Formula, Theory, Segregation free energy at grain boundaries (ΔF_seg) [eV]
copper containing dissolved bismuth at 500 kelvin, ML-DFT (r2SCAN), -1.04
platinum containing dissolved indium at 500 kelvin, ML-DFT (r2SCAN), -0.19
As solute in hcp Co at 750 K, ML-DFT (r2SCAN), -0.49
P in Ni at 550 K, ML-DFT (r2SCAN), -1.05
platinum containing dissolved magnesium at 550 kelvin, ML-DFT (r2SCAN), 0.02
molybdenum containing dissolved indium at 550 kelvin, ML-DFT (r2SCAN), -0.94
palladium containing dissolved rhenium at 600 kelvin, ML-DFT (r2SCAN), -0.17
nickel containing dissolved calcium at 550 kelvin, ML-DFT (r2SCAN), -1.62
copper containing dissolved rhenium at 700 kelvin, ML-DFT (r2SCAN), -0.26
nickel containing dissolved lanthanum at 850 kelvin, ML-DFT (r2SCAN), -2.19
Mn in W at 650 K, ML-DFT (r2SCAN), -0.65
molybdenum containing dissolved barium at 450 kelvin, ML-DFT (r2SCAN), -2.56